Neural-network predictions for materials that may not exist:

Crystal, Space group, Method, Predicted VBM–CBM gap [eV]
BaCdFeGaO5, P212121, ML-r2SCAN+U, 2.3